| Compound | Space group | System | Functional | Remark | Result |
|---|---|---|---|---|---|
| Sc2Ga3Bi3S12 | P-1 | - | ML-r2SCAN+rVV10 | - | formation enthalpy -0.99 eV atom⁻¹ |
| I-42m Cu2HgGeS4(001) on a R-3m CsICl2(12-32) substrate | - | - | ML-r2SCAN+rVV10 with HSE06 band edges | - | valence-band edge of Cu2HgGeS4 above that of CsICl2 1.79 eV |
| fcc platinum | - | silver dissolved at low concentration | ML-r2SCAN | - | solution energy relative to the elemental solute 0.06 eV |
| CaSn2F6 | P-1 | La on the Ca site (LaCa), at the chemical potential limit most favorable to the defect | ML-r2SCAN+rVV10 with HSE06 band edges | further charges may be stable | formation energy ΔEf with the Fermi level at the center of the bandgap 0.43 eV |
| amorphous Zr90Lu10 oxide | - | - | ML-r2SCAN+rVV10 | a learned potential made the glass | Young's modulus (Y) 138 GPa |
| HfO2(100) (polar orthorhombic hafnia structure) covered by Pt3Sn(111) | - | - | ML-r2SCAN+rVV10 | this method failed a lab check | work of separation (WoS) 1.02 J m-2 |
| amorphous In0.55Y0.35W0.1O1.65 | - | - | ML-r2SCAN | a learned potential made the glass | εs 18.1 |
| BiRe deposited on a-Al2O3 | - | - | ML-r2SCAN | a learned potential made the glass; this method failed a lab check | effective work function (EWF) 4.23 eV |
| amorphous Sb60Hf25Si15 oxide | - | - | ML-r2SCAN+rVV10 | a learned potential made the glass | mass density 5.97 g cm⁻³ |
| Al3SbN | Cmcm | - | ML-PBEsol | - | incompressibility 86 GPa |
| Ba2MgGa2P4 | C2/m | interstitial H, in the growth that favours it most | ML-r2SCAN with HSE06 band edges | further charges may be stable | formation energy ΔEf with the Fermi level at the center of the bandgap 0.93 eV |
| MgAl2HfN4 | P-3m1 | - | ML-r2SCAN | - | incompressibility 199 GPa |
| Cu3BO6 | Pnma | (0 1 2) facet | ML-RPBE | - | N adsorption energy (RPBE) 1.53 eV |
| ErIn2AgSe5 | Fddd | - | ML-HSE06 | - | electronic dielectric constant 8.0 |
| rock-salt aluminium nitride | - | S on the N site (SN) | ML-HSE06 | further charges may be stable | transition level ε(0/-) measured from the VBM 5.99 eV |
| amorphous Ge14Ag41P45 | - | - | ML-r2SCAN+rVV10 | a learned potential made the glass | Young's modulus (Y) 57 GPa |